Estimated by a model fitted to DFT

Compound; Space group; System; Theory; Result
bixbyite In2O3; -; H_i-H_i pair; ML-predicted HSE06; binding energy for all-neutral constituents -0.28 eV
h-BN; P63/mmc; B on N's site next to Ca on B's site; ML-estimated HSE06; fixed-charge binding energy (q = 0) 2.38 eV
rhombohedral LaAlO3; -; tin in place of one aluminum atom paired with tungsten at a lanthanum site; surrogate HSE06; pair binding energy for a Fermi level at the conduction band's bottom 0.88 eV
monoclinic ZrO2; P21/c; Ba on Zr's site next to Ge on Zr's site; ML-HSE06; energy released by the reaction Ba_Zr(-2) + Ge_Zr(0) → Ba_Zr–Ge_Zr(-2) 0.92 eV